CaxPb1−xHfO3 (x = 0.5)/LaScO3 heterojunction on a (001) SrTiO3 substrate by an ML model of a dielectric-dependent hybrid + spin-orbit coupling (remark: this method failed a lab check) -> barrier height for electrons going from Ca0.5Pb0.5HfO3 to LaScO3 0.80 eV
NaSbO3/YGaxLu1−xO3 (x = 0.75) heterojunction on a (001) La0.5Bi0.5ScO3 substrate by an ML model of a dielectric-dependent hybrid + spin-orbit coupling (remark: this method failed a lab check) -> barrier height for electrons going from NaSbO3 to YGa0.75Lu0.25O3 3.63 eV
Ba0.5Pb0.5Hf0.25Ge0.75O3/KTaO3 heterojunction on a (001) Sr0.5Pb0.5Zr0.25Ge0.75O3 substrate by an ML model of a dielectric-dependent hybrid + spin-orbit coupling (remark: this method failed a lab check) -> barrier height for electrons going from Ba0.5Pb0.5Hf0.25Ge0.75O3 to KTaO3 -0.24 eV
β-(AlxGa1−x)2O3 (x = 0.625)/β-(AlxIn1−x)2O3 (x = 0.75) heterojunction on a (001) β-Ga2O3 substrate by an ML model of a dielectric-dependent hybrid + spin-orbit coupling (remark: this method failed a lab check) -> barrier height for electrons going from β-Al1.25Ga0.75O3 to β-Al1.5In0.5O3 -0.28 eV
β-(AlxGa1−x)2O3 (x = 0.75)/β-(AlxGa1−x)2O3 (x = 0.375) heterojunction on a (010) β-Ga2O3 substrate by an ML model of a dielectric-dependent hybrid + spin-orbit coupling (remark: this method failed a lab check) -> barrier height for electrons going from β-Al1.5Ga0.5O3 to β-Al0.75Ga1.25O3 -0.69 eV
AgTaxSb1−xO3 (x = 0.75)/KNbxSb1−xO3 (x = 0.25) heterojunction on a (001) SrTiO3 substrate by an ML model of a dielectric-dependent hybrid + spin-orbit coupling (remark: this method failed a lab check) -> barrier height for electrons going from AgTa0.75Sb0.25O3 to KNb0.25Sb0.75O3 -0.81 eV
β-AlxIn1−xGaO3 (x = 0.5)/β-Al0.25In0.25Ga1.5O3 heterojunction on a (−201) β-Al1.5Ga0.5O3 substrate by an ML model of a dielectric-dependent hybrid + spin-orbit coupling (remark: this method failed a lab check) -> barrier height for electrons going from β-Al0.5In0.5GaO3 to β-Al0.25In0.25Ga1.5O3 0.09 eV
Ba0.5Ca0.5Zr0.5Hf0.5O3/YScxIn1−xO3 (x = 0.5) heterojunction on a (001) GdScO3 substrate by an ML model of a dielectric-dependent hybrid + spin-orbit coupling (remark: this method failed a lab check) -> barrier height for electrons going from Ba0.5Ca0.5Zr0.5Hf0.5O3 to YSc0.5In0.5O3 1.18 eV
BaxPb1−xZrO3 (x = 0.5)/Ba0.5Sr0.5Hf0.75Sn0.25O3 heterojunction on a (001) SrZr0.75Ti0.25O3 substrate by an ML model of a dielectric-dependent hybrid + spin-orbit coupling (remark: this method failed a lab check) -> barrier height for electrons going from Ba0.5Pb0.5ZrO3 to Ba0.5Sr0.5Hf0.75Sn0.25O3 1.33 eV
β-(AlxGa1−x)2O3 (x = 0.125)/β-Al0.75In0.5Ga0.75O3 heterojunction on a (−201) β-Al1.5In0.5O3 substrate by an ML model of a dielectric-dependent hybrid + spin-orbit coupling (remark: this method failed a lab check) -> barrier height for electrons going from β-Al0.25Ga1.75O3 to β-Al0.75In0.5Ga0.75O3 0.08 eV
PbHfO3/BaxCa1−xHfO3 (x = 0.5) heterojunction on a (001) LaYO3 substrate by an ML model of a dielectric-dependent hybrid + spin-orbit coupling (remark: this method failed a lab check) -> barrier height for electrons going from PbHfO3 to Ba0.5Ca0.5HfO3 1.61 eV
BaxSr1−xTiO3 (x = 0.5)/KTaxNb1−xO3 (x = 0.25) heterojunction on a (001) SrTiO3 substrate by an ML model of a dielectric-dependent hybrid + spin-orbit coupling (remark: this method failed a lab check) -> barrier height for electrons going from Ba0.5Sr0.5TiO3 to KTa0.25Nb0.75O3 -0.55 eV
PbTiO3/BaxPb1−xSnO3 (x = 0.5) heterojunction on a (001) Ba0.5Pb0.5TiO3 substrate by an ML model of a dielectric-dependent hybrid + spin-orbit coupling (remark: this method failed a lab check) -> barrier height for electrons going from PbTiO3 to Ba0.5Pb0.5SnO3 -0.24 eV
KxAg1−xNbO3 (x = 0.5)/PbZrO3 heterojunction on a (001) GdScO3 substrate by an ML model of a dielectric-dependent hybrid + spin-orbit coupling (remark: this method failed a lab check) -> barrier height for electrons going from K0.5Ag0.5NbO3 to PbZrO3 1.11 eV
PbTiO3/La0.5Bi0.5InO3 on KTa0.5Nb0.5O3(001) by an ML model of a dielectric-dependent hybrid + spin-orbit coupling (remark: this method failed a lab check) -> barrier height for electrons going from PbTiO3 to La0.5Bi0.5InO3 1.40 eV
β-Al0.5In0.25Ga1.25O3/β-(AlxGa1−x)2O3 (x = 0.75) heterojunction on a (001) β-In0.25Ga1.75O3 substrate by an ML model of a dielectric-dependent hybrid + spin-orbit coupling (remark: this method failed a lab check) -> barrier height for electrons going from β-Al0.5In0.25Ga1.25O3 to β-Al1.5Ga0.5O3 0.97 eV
β-Al0.5In0.25Ga1.25O3/β-(AlxGa1−x)2O3 (x = 0.75) heterojunction on a (001) β-Al0.5In0.25Ga1.25O3 substrate by an ML model of a dielectric-dependent hybrid + spin-orbit coupling (remark: this method failed a lab check) -> barrier height for electrons going from β-Al0.5In0.25Ga1.25O3 to β-Al1.5Ga0.5O3 1.03 eV
β-AlGaO3/β-Al0.75In0.25GaO3 on β-Al1.5In0.5O3(001) by an ML model of a dielectric-dependent hybrid + spin-orbit coupling (remark: this method failed a lab check) -> barrier height for electrons going from β-AlGaO3 to β-Al0.75In0.25GaO3 -0.47 eV
NaTaO3/BiAlO3 heterojunction on a (001) SrTiO3 substrate by an ML model of a dielectric-dependent hybrid + spin-orbit coupling (remark: this method failed a lab check) -> barrier height for electrons going from NaTaO3 to BiAlO3 -0.81 eV
β-Al1.25In0.5Ga0.25O3/β-(AlxGa1−x)2O3 (x = 0.75) heterojunction on a (−201) β-Ga2O3 substrate by an ML model of a dielectric-dependent hybrid + spin-orbit coupling (remark: this method failed a lab check) -> barrier height for electrons going from β-Al1.25In0.5Ga0.25O3 to β-Al1.5Ga0.5O3 0.58 eV
SrGeO3/NaSbO3 on KTaO3(001) by an ML model of a dielectric-dependent hybrid + spin-orbit coupling (remark: this method failed a lab check) -> barrier height for electrons going from SrGeO3 to NaSbO3 -0.02 eV
β-Al1.25In0.25Ga0.5O3/β-(InxGa1−x)2O3 (x = 0.125) heterojunction on a (001) β-AlGaO3 substrate by an ML model of a dielectric-dependent hybrid + spin-orbit coupling (remark: this method failed a lab check) -> barrier height for electrons going from β-Al1.25In0.25Ga0.5O3 to β-In0.25Ga1.75O3 -0.87 eV
β-Al1.25In0.5Ga0.25O3/β-Al0.5In0.5GaO3 on β-Al1.25In0.25Ga0.5O3(−201) by an ML model of a dielectric-dependent hybrid + spin-orbit coupling (remark: this method failed a lab check) -> barrier height for electrons going from β-Al1.25In0.5Ga0.25O3 to β-Al0.5In0.5GaO3 -0.52 eV
β-(AlxGa1−x)2O3 (x = 0.25)/β-(AlxGa1−x)2O3 (x = 0.625) heterojunction on a (−201) β-Al0.25In0.25Ga1.5O3 substrate by an ML model of a dielectric-dependent hybrid + spin-orbit coupling (remark: this method failed a lab check) -> barrier height for electrons going from β-Al0.5Ga1.5O3 to β-Al1.25Ga0.75O3 0.68 eV
β-(AlxGa1−x)2O3 (x = 0.375)/β-Al1.5In0.25Ga0.25O3 heterojunction on a (010) β-Al1.5In0.5O3 substrate by an ML model of a dielectric-dependent hybrid + spin-orbit coupling (remark: this method failed a lab check) -> barrier height for electrons going from β-Al0.75Ga1.25O3 to β-Al1.5In0.25Ga0.25O3 0.18 eV
NaTaO3/LaScxLu1−xO3 (x = 0.5) heterojunction on a (001) Sr0.5Pb0.5SnO3 substrate by an ML model of a dielectric-dependent hybrid + spin-orbit coupling (remark: this method failed a lab check) -> barrier height for electrons going from NaTaO3 to LaSc0.5Lu0.5O3 2.62 eV
SrGeO3/Sr0.5Ca0.5Sn0.25Ti0.75O3 heterojunction on a (001) LSAT substrate by an ML model of a dielectric-dependent hybrid + spin-orbit coupling (remark: this method failed a lab check) -> barrier height for electrons going from SrGeO3 to Sr0.5Ca0.5Sn0.25Ti0.75O3 1.54 eV
β-AlxIn1−xGaO3 (x = 0.75)/β-(AlxGa1−x)2O3 (x = 0.25) heterojunction on a (010) β-Ga2O3 substrate by an ML model of a dielectric-dependent hybrid + spin-orbit coupling (remark: this method failed a lab check) -> barrier height for electrons going from β-Al0.75In0.25GaO3 to β-Al0.5Ga1.5O3 -0.04 eV
β-(InxGa1−x)2O3 (x = 0.125)/β-Al1.25In0.5Ga0.25O3 heterojunction on a (010) β-Al0.75In0.25GaO3 substrate by an ML model of a dielectric-dependent hybrid + spin-orbit coupling (remark: this method failed a lab check) -> barrier height for electrons going from β-In0.25Ga1.75O3 to β-Al1.25In0.5Ga0.25O3 0.64 eV
Ba0.5Sr0.5Zr0.25Hf0.75O3/BiGaO3 heterojunction on a (001) CaTiO3 substrate by an ML model of a dielectric-dependent hybrid + spin-orbit coupling (remark: this method failed a lab check) -> barrier height for electrons going from Ba0.5Sr0.5Zr0.25Hf0.75O3 to BiGaO3 -1.06 eV
SrxPb1−xTiO3 (x = 0.5)/SrxPb1−xHfO3 (x = 0.5) heterojunction on a (001) BiSc0.25In0.75O3 substrate by an ML model of a dielectric-dependent hybrid + spin-orbit coupling (remark: this method failed a lab check) -> barrier height for electrons going from Sr0.5Pb0.5TiO3 to Sr0.5Pb0.5HfO3 1.53 eV
SrGeO3/KTaO3 heterojunction on a (001) PbHf0.25Sn0.75O3 substrate by an ML model of a dielectric-dependent hybrid + spin-orbit coupling (remark: this method failed a lab check) -> barrier height for electrons going from SrGeO3 to KTaO3 1.29 eV